Rough figures, taken from calculations and perturbed at random.

Density functional theory with approximate HSE06 puts the metastable (+2/+1) thermodynamic transition level below the conduction band edge for a F dopant on an O site paired with a N dopant on an O site (F_O–N_O) in anatase TiO2 at about 2.16 eV.
Turning to a Hf dopant on a La site paired with a Zr dopant on a La site (Hf_La–Zr_La) in hexagonal La2O3, the approximate PBE0 pair binding energy ((Hf_La–Zr_La) (q = +2) formed from Hf_La (q = +1) + Zr_La (q = +1), > 0 is attractive) amounts to 0.09 eV.
This section concerns a hexagonal NbAu2(11-20)/cubic MgSe(100) stack (remark: this method failed a lab check: work of separation), whose ideal work of separation (W_sep) in approximate r2SCAN+rVV10 is 1.71 J m-2.
For Zr_i diffusion in YOF (R-3m, rhombohedral, q = +4) (remark: In r2SCAN the search met a form with two or more host atoms on other elements' sites, 3.4 eV under the path's top; The lowest form's or the saddle's largest moves, in the smaller cell and then in HSE06, add up to over 0.8 Å, so HSE06's value is less sure), the approximate HSE06 ΔE_m for migration in the (0 0 1) plane is about 3.62 eV.
Checked the approximate r2SCAN dopant energy at the interface relative to that in bulk GaSb for interstitial Cu at the InAs/GaSb(001) interface (1.33×10¹⁴/cm²) and got -0.12 eV.
What does approximate HSE06+SOC give for the impurity segregation energy from the bulk of Ga substituting for Ge in plane 1 at the interface of amorphous Ti0.33(Si,Ge)0.67 on Si0.5Ge0.5 (site 4, with 2 Ti, 1 Ge and 2 Si neighbors, sample 4)? -0.5 eV.
Approximate HSE06 | a P dopant on a N site paired with a F interstitial defect (P_N–F_i) in wurtzite GaN (P6_3mc) (remark: F_i can rearrange into a lower defect) | pair binding energy (neutral defects, > 0 is attractive) | 0.17 eV
This section concerns a substitutional S impurity paired with a substitutional S impurity (S_C–S_C) in diamond (C) (remark: S_C–S_C(+3) may not be converged), whose (+3/+2) thermodynamic transition level above the valence band edge in approximate r2SCAN is 0.2 eV.
The approximate r2SCAN with hybrid band edges prediction for the CBO (insulator minus the semiconductor) of amorphous Be0.6Ti0.4O1.4 on GaN (remark: a learned potential made the glass; this method failed a lab check: barrier for electrons) is 0.8 eV.
The approximate r2SCAN pair binding energy ((Ba_Hf–Ta_Hf) (q = +2) formed from Ba_Hf (q = +1) + Ta_Hf (q = +1), > 0 is attractive) for a Ba dopant on a Hf site paired with a Ta dopant on a Hf site (Ba_Hf–Ta_Hf) in monoclinic HfO2 (P2_1/c) (remark: the host may rearrange around Ba_Hf–Ta_Hf(+2); a lower state of Ba_Hf–Ta_Hf(+2) may be missing; the host may rearrange around Ba_Hf(+1); a lower state of Ba_Hf(+1) may be missing) is -0.39 eV.
The segregation energy relative to bulk silicon obtained with approximate HSE06 for a substitutional Sb impurity (Ge or Si site) at the Ge-on-Si(001) interface (1.69×10¹⁴/cm²) is about 0.1 eV.
Density functional theory with approximate HSE06 puts the (+1/0) thermodynamic transition level above the valence band edge for Be on C's site next to O on C's site in C (Fd-3m) at 0.69 eV.
